Ni4(S2O7)(SO4)3 (Amm2) was studied in ML-r²SCAN+U+rVV10, where its predicted bandgap equals 3.8 eV.
Within ML-r2SCAN, monoclinic GaTi2SiN5 (#15) is found to have a hole mass of 0.9 m_e.
orthorhombic SrBe2O3 (#62) was studied in ML-r2SCAN, where its electronic contribution to the dielectric constant from r2SCAN equals 3.1.
Within ML-r2SCAN, tetragonal YCuPt2(102) (#129) is found to have a work function Φ of 3.9 eV.
Within ML-r2SCAN, hexagonal Ca4Ti2In3 (#176) is found to have a free-carrier plasma frequency of 1.3 eV.
amorphous yttrium-iron-scandium-boron (52 at.% Y, 29 at.% Fe, 3 at.% Sc and 16 at.% B) was studied in ML-r2SCAN (remark: a learned potential made the glass), where its energy of formation equals 0.1 eV per atom.
ZnSe(110)/KPrO2(10-14) was studied in ML-r²SCAN+rVV10 with HSE06 band edges (remark: 4f levels left out), where its valence band offset (film relative to the substrate) equals 0.6 eV.
Within ML-r²SCAN with HSE06 band edges, Pm on Rb's site in RbInW2O8 (P-3m1) (in the growth that favours it most) (remark: further charges may be stable) is found to have an energy of defect formation with the Fermi level at the gap centre of 1.7 eV.